ML-r2SCAN with HSE06 band edges gives Zr_In in In2O3 (space group #167) (remark: further charges may be stable) a (+/0) donor level above the valence band of 2.69 eV. ML-r2SCAN with HSE06 band edges gives F_S in AgPS (space group #62) (remark: further charges may be stable) a (+/0) donor level above the valence band of 0.48 eV. ML-r2SCAN+rVV10 with HSE06 band edges predicts that O vacancy in K4Na14Ba9O18 (space group P4mm) (remark: further charges may be stable) has a (+/0) donor level above the valence band of 3.13 eV. ML-r2SCAN with HSE06 band edges gives P on S's site in In2S3 (space group R-3c) (remark: further charges may be stable) a (+/0) donor level above the valence band of 0.81 eV. ML-r2SCAN with HSE06 band edges predicts that Gd_Hg in BeHgS2 (space group #115) (remark: further charges may be stable; 4f levels left out) has a (+/0) donor level above the valence band of 2.02 eV. ML-r2SCAN with HSE06 band edges predicts that S_F in theta-AlF3 (remark: further charges may be stable) has a (+/0) donor level above the valence band of 3.53 eV. ML-r2SCAN with HSE06 band edges gives Re_W in W2Ag3Na3O6F6 (space group #148) (remark: further charges may be stable) a (+/0) donor level above the valence band of 2.08 eV. ML-HSE06 gives Cl_O in Ti4BaO9 (space group #59) (remark: further charges may be stable) a (+/0) donor level above the valence band of 3.81 eV.